In contrast, K3Cu2SbO6 has an ML-estimated Debye temperature Θ_D of 360 K.

BrFeO has a room-temperature ML-estimated characteristic Debye temperature of 193 kelvins.

The ML-estimated Debye temperature θ_D of Ta2V3.3Si0.7 is usually quoted as 383 K.

CaMn$_2$SbS (ML-estimated Debye temperature: 284 kelvin)